Estimates for ideal, clean interfaces

compound & functional & remark & ideal work of separation [J m⁻²] \\
\hline
P63/mmc Tl(10-10) on P21/m ZrTe3(001) & ML-predicted r²SCAN+rVV10 & - & 0.6 \\
I-42d ZnSnAs2(110) on Pm-3m ScF3(110) & ML-predicted r²SCAN+rVV10 & - & 0.7 \\
Fm-3m HfN(100) on Fm-3m Au(100) & ML-predicted r²SCAN+rVV10 & - & 2.5 \\
BaZnO$_{2}$(10-10) [P3$_{1}$21] with a TaB$_{2}$(10-11) [P6/mmm] overlayer & ML-predicted r²SCAN+rVV10 & this method failed a lab check: work of separation & 1.7 \\
Na(110) [Im-3m] with a Nb$_{3}$Au(110) [Pm-3n] overlayer & ML-predicted r²SCAN+rVV10 & - & 1.4 \\
Ni(111) on top of IrO$_{2}$(100) (rutile structure) & ML-predicted r²SCAN+rVV10 & this method has passed no lab check, and failed one on pairs that react & 3.1 \\
Pm-3m NdZn(111) on Im-3m W(100) & ML-predicted r²SCAN+rVV10 & - & 3.7 \\
Pm-3m SrTl(111) on Cmcm YSi(010) & ML-predicted r²SCAN+rVV10 & - & 1.4 \\
TiRe(110) [Pm-3m] with a Cs(110) [Im-3m] overlayer & ML-predicted r²SCAN+rVV10 & - & 1 \\
Ti$_{2}$GaN(0001) [P6$_{3}$/mmc] with a Ta$_{2}$N(0001) [P-31m] overlayer & ML-predicted r²SCAN+rVV10 & - & 6.8 \\
Cu$_{3}$Au(100) [Pm-3m] with a CuAu(001) [P4/mmm] overlayer & ML-predicted r²SCAN+rVV10 & - & 3.5 \\
P4/nmm LaOCl(001) on P63/mmc MgMoN2(10-12) & ML-predicted r²SCAN+rVV10 & - & 0.8 \\
Fm-3m La(100) on P-4m2 Si3Ge(112) [diamond structure (110)] & ML-predicted r²SCAN+rVV10 & this method failed a lab check: work of separation & 2.8 \\
Pb(111) on top of B-terminated MoB$_{2}$(0001) (rhombohedral MoB$_{2}$ structure) & ML-predicted r²SCAN+rVV10 & this method has passed no lab check, and failed one on pairs that react & 1.5 \\
CrI$_{3}$(0001) [R-3] with a Mn$_{2}$Au(001) [I4/mmm] overlayer & ML-predicted r²SCAN+rVV10 & this method failed a lab check: work of separation & 0.9 \\
Ba$_{2}$BiSbO$_{6}$(0001) [R-3] with a B$_{6}$P(01-12) [R-3m] overlayer & ML-predicted r²SCAN+rVV10 & - & 1.4 \\
Cmcm HfTe5(021) on P63/mmc WB2(0001) & ML-predicted r²SCAN+rVV10 & - & 2.3 \\
La$_{2}$TiO$_{5}$(001) [Pnma] with a BaTiO$_{3}$(11-20) [R3m] overlayer & ML-predicted r²SCAN+rVV10 & - & 1.5 \\
BaCl$_{2}$(001) [Pnma] with a Cu$_{3}$Al(100) [Pmmn] overlayer & ML-predicted r²SCAN+rVV10 & this method failed a lab check: work of separation & 0.5 \\
IrO$_{2}$(110) [P4$_{2}$/mnm] with a Cr$_{3}$Si(100) [Pm-3n] overlayer & ML-predicted r²SCAN+rVV10 & - & 4.2 \\
NdHg(110) [Pm-3m] with a Ba$_{2}$Nb$_{5}$O$_{9}$(001) [P4/mmm] overlayer & ML-predicted r²SCAN+rVV10 & - & 1.7 \\
KF(100) [Fm-3m] with a Hf$_{3}$Te$_{2}$(001) [I4/mmm] overlayer & ML-predicted r²SCAN+rVV10 & this method failed a lab check: work of separation & 0.2 \\
F-43m InP(111)B on R-3m RbLaS2(0001) & ML-predicted r²SCAN+rVV10 & - & 0.5 \\
Pnnm RuSb2(110) on Pnma GdScO3(100) & ML-predicted r²SCAN+rVV10 & - & 0.7 \\